{"formula": "LiNbMoO6", "sg": "Pbcn", "xc": "ML-r²SCAN", "vibrational free energy (1000 K) [meV/atom]": -197}
{"formula": "CuCoSe2S2", "sg": "Pc, No. 7", "xc": "ML-r2SCAN+rVV10", "absorption of a small sphere in water (400 to 700 nm) [μm²/μm³]": 14.3}